Estimated by a model fitted to DFT

[ML-predicted r2SCAN+rVV10] F-43m GaAs(110) on R-3m CaCN2(11-20): work per unit area to separate the interface into two free surfaces = 0.81 J/m2
[ML-predicted r2SCAN+rVV10] MnAs(10-10) covered by Ni3Sn4(20-1): work per unit area to separate the interface into two free surfaces = 1.69 J/m2
[ML-predicted r2SCAN+rVV10] NbAs(101) covered by Ni3Sn4(100): work per unit area to separate the interface into two free surfaces = 2.44 J/m2
[ML-predicted r2SCAN+rVV10] MgB7(001) covered by Hf3Al3C5(0001) (remark: this method failed a lab check: work of separation): work per unit area to separate the interface into two free surfaces = 2.54 J/m2
[ML-predicted r2SCAN+rVV10] CaTi2O4(021) covered by Nb(100): work per unit area to separate the interface into two free surfaces = 3.22 J/m2
[ML-predicted r2SCAN+rVV10] PtGe2(010) covered by BaPd(010): work per unit area to separate the interface into two free surfaces = 1.59 J/m2
[ML-predicted r2SCAN+rVV10] I4/mmm Pt2Si(100) on Pm-3m HoRh(110): work per unit area to separate the interface into two free surfaces = 3.4 J/m2
[ML-predicted r2SCAN+rVV10] Pm-3m ScPt3(111) on P63/mmc RhTe(10-10): work per unit area to separate the interface into two free surfaces = 1.95 J/m2